Formula  Space group  Functional  Result
monoclinic sodium rhenium oxide Na5ReO6  C2/m  ML-r2SCAN shifted to the HSE06 gap  onset of direct absorption at 10 per μm 3.97 eV
tetragonal Sb4NiRu  P4/mmm  ML-r2SCAN  elastic constant (C11) 191 GPa
tetragonal magnesium indium tin nitride MgIn2SnN4  I-42m  ML-r2SCAN with spin–orbit coupling  valence spin splitting 0.01 meV
hexagonal rubidium scandium selenide RbSc3Se3  P63/m  ML-r2SCAN  volume 27.9 Å³/atom